According to ML-r2SCAN, CaHgZn2S4 (I-42m, #121) (T/K = 300) has a lattice contribution to thermal conductivity in the isotopically pure limit of 1.7 W/m·K.

At the ML-r2SCAN+rVV10 level, the (0001) surface of Li2VSe2 (P-3m1) shows an ionization potential of 2.5 eV.

According to ML-HSE06, Sc2S3 (R-3c, #167) has an estimated VBM–CBM gap of 2.7 eV.

At the ML-r2SCAN level, the (1 1 -2) facet of Ba9Sr3As3PN4 (P-1, #2) (from the bulk band edges) shows an ionization potential of 2.1 eV.

According to ML-r2SCAN+rVV10 with HSE06 band edges, Fm-3m PbF2(110) on I-42d CuInSe2(101) has a hole barrier from the film into the substrate of -2.6 eV.

According to ML-RPBE, the (0001) facet of AuGe3Te6 (P-31m, #162) has a RPBE adsorption energy of CO of 0.0 eV.

According to an ML model of a dielectric-dependent hybrid + SOC, the interface of KNbO3 with SrGeO3 grown on SrTiO3(001) (remark: this method failed a lab check) has a hole barrier from the first layer into the second layer of -0.2 eV.

According to ML-r2SCAN+rVV10 with HSE06 band edges, Cmce P(010) on Pnma BaI2(101) has a hole barrier from the film into the substrate of 1.9 eV.

According to ML-r2SCAN, BaZrCrN4 (P21/m, #11) has an electron band mass of 1.9 mₑ.

According to ML-r2SCAN, C9H7N5 (P-1, #2) has a total (electronic + ionic) dielectric constant of 3.8.

According to ML-r2SCAN, Te-doped Ni at 650 K has a Gibbs energy of GB segregation of -0.9 eV.

According to ML-r2SCAN, Rh2Ge on AlSb(001) has an interface energy of 0.1 J/m2.

According to ML-r2SCAN, amorphous Ga oxynitride with 40% N (remark: a learned potential made the glass) has a formation energy per atom of -1.6 eV per atom.

At the ML-r2SCAN level, Y2I3 (Pbcm, #57) shows an incompressibility of 20 GPa.

At the ML-HSE06 level, BaAlZnFeO5 (P4mm, #99) shows an electronic contribution to the dielectric constant of 3.8.

At the ML model of the study of a defect (r2SCAN, against HSE06's band edges) level, sodium at an interstitial site (Na_{i}) in Ag2BeSiS4 (I-4, #82) (remark: further charges may be stable) shows an E_form (mid-gap Fermi level, growth conditions favoring the defect) of 2.3 eV.